Estimated by a model fitted to DFT

## HfO2 (Pca21), Fe on Hf's site next to Mo on Hf's site
ML-estimated HSE06 hybrid DFT results
remark: shallow levels aren't counted
transition level ε(+2/+1) measured from the VBM: 0.99 eV